Learned estimates of DFT results for materials that may not exist (not first-principles results)

Within ML-r²SCAN, the crystalline ZnScN2/amorphous HfSiO4 interface (remark: a learned potential made the glass) is found to have a work of separation W_sep without relaxation of 2.1 J m-2. Mo3Ni on amorphous HfO2 was studied in ML-r²SCAN (remark: a learned potential made the glass), where its work of separation W_sep without relaxation equals 2.6 J m-2. the crystalline Mo3AlN4/amorphous ZrO2 interface was studied in ML-r²SCAN (remark: a learned potential made the glass), where its work of separation W_sep without relaxation equals 2.5 J m-2. Ru3Sr on amorphous Al2O3 with 7 O/nm² between them was studied in ML-r²SCAN (remark: a learned potential made the glass), where its work of separation W_sep without relaxation equals 2.2 J m-2. Within ML-r²SCAN, the Ca3Ru/amorphous Al2O3 interface (remark: a learned potential made the glass) is found to have a work of separation W_sep without relaxation of 2.5 J m-2. the IrTc/amorphous Al2O3 interface was studied in ML-r²SCAN (remark: a learned potential made the glass), where its work of separation W_sep without relaxation equals 1.9 J m-2. the crystalline Ta3TiC4/amorphous ZrO2 interface, with 4.5 O/nm² at the interface was studied in ML-r²SCAN (remark: a learned potential made the glass), where its work of separation W_sep without relaxation equals 3.8 J m-2. crystalline Nb3HfC4 on amorphous SiO2 was studied in ML-r²SCAN (remark: a learned potential made the glass), where its work of separation W_sep without relaxation equals 0.9 J m-2. the AlSn/amorphous HfO2 interface was studied in ML-r²SCAN (remark: a learned potential made the glass), where its work of separation W_sep without relaxation equals 1.5 J m-2. SrRu on amorphous ZrO2 was studied in ML-r²SCAN (remark: a learned potential made the glass), where its work of separation W_sep without relaxation equals 2.5 J m-2. Within ML-r²SCAN, the Tl3Ru/amorphous Al2O3 interface (remark: a learned potential made the glass) is found to have a work of separation W_sep without relaxation of 0.3 J m-2. the crystalline OsMo/amorphous Al2O3 interface was studied in ML-r²SCAN (remark: a learned potential made the glass), where its work of separation W_sep without relaxation equals 2.3 J m-2. Within ML-r²SCAN, the MoNb/amorphous HfO2 interface (remark: a learned potential made the glass) is found to have a work of separation W_sep without relaxation of 2.8 J m-2. Within ML-r²SCAN, the Zn3Sn/amorphous ZrO2 interface (remark: a learned potential made the glass) is found to have a work of separation W_sep without relaxation of 0.6 J m-2. Within ML-r²SCAN, the Pt3Ni/amorphous Al2O3 interface, with 4.5 O/nm² at the interface (remark: a learned potential made the glass) is found to have a work of separation W_sep without relaxation of 1.8 J m-2. Within ML-r²SCAN, the largely disordered Zr3Nb/amorphous ZrO2 interface, with 4.5 O/nm² at the interface (remark: a learned potential made the glass) is found to have a work of separation W_sep without relaxation of 3.8 J m-2.